# Machine-learning estimates for materials that may not exist (not first-principles results)

Task: estimate the ML-r2SCAN+U result for NiMgSi₂O₆ [C2/c].
Answer: me* 16 m_e

Q: What does ML-r2SCAN+rVV10 give for indium oxychloride [Pmmn]?
A: The me* is 0.3 m_e.

Q: What does ML-r2SCAN+U give for V6Cr3Cl3O8F16 [P-1]?
A: The me* is 8 m_e.

Q: What does ML-r²SCAN give for BeSr₂Ba₂O₅ [Cc]?
A: The me* is 0.8 m_e.